Approximate values from a learned model for real and hypothetical materials (not simulated directly):

InTaO4 (space group P2/c), In-site Mg, in the growth regime where the defect forms most readily by ML-r2SCAN with HSE06 band edges (remark: further charges may be stable) -> formation energy with the Fermi level at midgap 0.03 eV
Mg3CdTeSe3 (space group Cm), (201)-oriented surface by ML-r2SCAN+rVV10 -> surface formation energy 0.55 J/m2
Mg2TaN3 (space group C2/m), Ta-site Hf, in the growth regime where the defect forms most readily by ML-r2SCAN with HSE06 band edges (remark: further charges may be stable) -> formation energy with the Fermi level at midgap 0.30 eV
RbNaSe (space group P4/nmm) by ML-r2SCAN+rVV10 -> formation energy from the elements -1.32 eV per atom
NaTaO3/CaSnO3 on CaHfO3(001) by an ML model of a dielectric-dependent hybrid + SOC (remark: this method failed a lab check) -> conduction band step from the first layer to the second layer 0.06 eV
a-HoN/Ge7Sn interface by ML-r2SCAN with hybrid band edges (remark: a learned potential made the glass; this method failed a lab check; 4f levels left out) -> conduction-band offset ΔEc (barrier for electrons) 1.25 eV
monolayer SnSe on Mo(110) by ML-r2SCAN+rVV10 with HSE06 band edges (remark: this method failed a lab check) -> Schottky barrier height for electrons 0.70 eV
amorphous Si-Ca-O-N (cation ratio Si:Ca = 98:2, N/(N+O) = 0.27) by ML-r2SCAN+rVV10 (remark: a learned potential made the glass) -> elastic modulus (E) 110 GPa